Output of a DFT surrogate for real and hypothetical materials (not calculations)

We ran ML-r2SCAN+rVV10 on a Cr3C2 (001) [Pnma]/Hf2S (10-12) [P6_3/mmc] stack (remark: this method failed a lab check) and found that its W_sep is 4.10 J/m2. When a native Te interstitial in LiAgIn2Te4 (I-42m) is calculated with ML-r2SCAN+rVV10 with HSE06 band edges (remark: further charges may be stable), the (+/0) level relative to the valence band maximum is 0.30 eV. We ran ML-DFT (r2SCAN) on Fr5ReO6 (C2/m) and found that its formation enthalpy is -1.69 eV/atom. When the TiSi/a-HfSiO4 interface is calculated with ML-DFT (r2SCAN) (remark: a learned potential made the glass), the unrelaxed work of separation is 1.49 J/m2.